Estimated by a model fitted to DFT

| Crystal | Functional | Remark | Work of separation [J/m²] |
|---|---|---|---|
| Fm-3m Th(100) on Cmcm TaB(010) | ML-estimated r²SCAN+rVV10 | - | 3.79 |
| P42/mnm IrO2(110) on I4/m Zr5Te4(110) | ML-estimated r²SCAN+rVV10 | - | 2.58 |
| Gd2BiO2(001) on Pd4S(001) | ML-estimated r²SCAN+rVV10 | - | 3.42 |
| Ru(0001) on Cu3TaS4(110) | ML-estimated r²SCAN+rVV10 | this method failed a lab check: work of separation | 1.61 |
| Pt(100) on ScPd3(100) | ML-estimated r²SCAN+rVV10 | - | 5.47 |
| Ir(001) on NiSi(111) (MnP structure) | ML-estimated r²SCAN+rVV10 | this method has passed no lab check, and failed one on pairs that react | 4.89 |
| Nb(110) on Pd3Sn(100) | ML-estimated r²SCAN+rVV10 | - | 4.77 |
| Ir3Ge7(110) on Cr2AlC(10-10) | ML-estimated r²SCAN+rVV10 | - | 2.26 |
| Zr2InN(10-10) on WP2(010) | ML-estimated r²SCAN+rVV10 | - | 1.88 |
| TiRu(100) on ZnRh2O4(100) | ML-estimated r²SCAN+rVV10 | this method failed a lab check: work of separation | 5.87 |
| P63/mmc Ti3Al(10-10) on I4/mcm CuAl2(110) | ML-estimated r²SCAN+rVV10 | - | 3.42 |
| IrO2(110) on CdAs2(110) | ML-estimated r²SCAN+rVV10 | this method failed a lab check: work of separation | 1.03 |
| CoSn2(101) on CrB(010) | ML-estimated r²SCAN+rVV10 | - | 3 |
| I4/mcm Mo2B(211) on Pm-3m Pd3Sn(100) | ML-estimated r²SCAN+rVV10 | - | 4.07 |
| MgO2H2(0001) on ZnO(10-10) | ML-estimated r²SCAN+rVV10 | - | 0.99 |
| La(001)/MgF2(100) | ML-estimated r²SCAN+rVV10 | this method failed a lab check: a work of adhesion's change between two substrates | 0.51 |